Within ML-r²SCAN+rVV10, ScNiBi(110) [F-43m] grown on TiTe<sub>2</sub>(0001) [P-3m1] (remark: this method failed a lab check) is found to have a work of separation per unit area of 0.91 J/m^2.
Within ML-r²SCAN+rVV10, WS<sub>2</sub>(0001) [P6<sub>3</sub>/mmc] grown on AlGaN<sub>2</sub>(010) [Pmc2<sub>1</sub>] [wurtzite (10-10)], coincidence cell 2 (remark: this method failed a lab check) is found to have a work of separation per unit area of 0.41 J/m^2.
In(101) [I4/mmm] grown on CuSe<sub>2</sub>(010) [Pnnm] was studied in ML-r²SCAN+rVV10 (remark: this method failed a lab check), where its work of separation per unit area equals 0.92 J/m^2.
NiAl(111) [Pm-3m] grown on SrS(100) [Fm-3m] was studied in ML-r²SCAN+rVV10 (remark: this method failed a lab check), where its work of separation per unit area equals 1.23 J/m^2.
CuInSe<sub>2</sub>(110) [I-42d] grown on ZrO<sub>2</sub>(10-1) [P2<sub>1</sub>/c] was studied in ML-r²SCAN+rVV10 (remark: this method failed a lab check), where its work of separation per unit area equals 0.83 J/m^2.
P4/nmm SnO(001) on P63/mmc Hf(0001) was studied in ML-r²SCAN+rVV10 (remark: this method failed a lab check), where its work of separation per unit area equals 1.76 J/m^2.
NiB(111) [Cmcm] grown on GeSe(100) [Pnma] was studied in ML-r²SCAN+rVV10 (remark: this method failed a lab check), where its work of separation per unit area equals 1.01 J/m^2.
Within ML-r²SCAN+rVV10, WC(10-10) [P-6m2] grown on NiF<sub>2</sub>(100) [P4<sub>2</sub>/mnm] (remark: this method failed a lab check) is found to have a work of separation per unit area of 0.82 J/m^2.
Within ML-r²SCAN+rVV10, NiSi(111) [Pnma] grown on TiTe<sub>2</sub>(0001) [P-3m1], coincidence cell 2 (remark: this method failed a lab check) is found to have a work of separation per unit area of 1.13 J/m^2.
P41212 MgAs4(100) on I-42m Ag2ZnSnS4(110) was studied in ML-r²SCAN+rVV10 (remark: this method failed a lab check), where its work of separation per unit area equals 0.74 J/m^2.
Pd<sub>4</sub>Se(001) [P-42<sub>1</sub>c] grown on PrH<sub>2</sub>(111) [Fm-3m] was studied in ML-r²SCAN+rVV10 (remark: this method failed a lab check), where its work of separation per unit area equals 2.94 J/m^2.
Cu<sub>2</sub>SnS<sub>3</sub>(010) [Cc] grown on PbS(111) [Fm-3m] was studied in ML-r²SCAN+rVV10 (remark: this method failed a lab check), where its work of separation per unit area equals 0.45 J/m^2.